Machine-learning estimates for known or invented materials (not first-principles results)

ML-DFT (r2SCAN) predicts that orthorhombic FeZnSi in Pnma, orthorhombic has a C44 of 89.1 GPa.
ML-r²SCAN+rVV10 predicts that orthorhombic SeCu in P2_12_12_1, orthorhombic has a C44 of 19.4 GPa.
ML-r²SCAN shifted to the HSE06 gap predicts that Cs2Pd3(V2O7)2 in Cmc21 has a direct absorption onset at α = 1 μm⁻¹ of 2.87 eV.
ML-DFT (r2SCAN) predicts that BaZnSi2 in Cmcm has a C44 of 49.4 GPa.